hexagonal Mg$_2$Co$_{12}$P$_7$ (space group P$\bar{6}$)
functional: ML-GW (G0W0@r2SCAN)
predicted smallest direct band-gap energy E$_g$,dir: 0.76 eV

trigonal CsNaCeBr$_6$ (space group P$\bar{3}$1c)
functional: ML-DFT-HSE06
predicted smallest direct band-gap energy E$_g$,dir: 2.69 eV

Mg2MnWN4 (space group Pmn21)
functional: ML-DFT-r2SCAN
predicted smallest direct band-gap energy E$_g$,dir: 2.55 eV

monoclinic Ba$_2$CaAl$_2$P$_4$ (space group C2/m)
functional: ML-r2SCAN+rVV10
predicted smallest direct band-gap energy E$_g$,dir: 0.72 eV

MgMnUO6 (space group P42nm)
functional: ML-DFT-HSE06
predicted smallest direct band-gap energy E$_g$,dir: 2.90 eV

SbI3 (space group Cmcm)
functional: ML-DFT-HSE06
predicted smallest direct band-gap energy E$_g$,dir: 2.33 eV

monoclinic NaTl$_2$GeS$_3$ (space group C2/m)
functional: ML-r2SCAN+rVV10
predicted smallest direct band-gap energy E$_g$,dir: 1.80 eV

monoclinic Ca$_3$SO$_6$ (space group P2/m)
functional: ML-DFT-r2SCAN
predicted smallest direct band-gap energy E$_g$,dir: 4.90 eV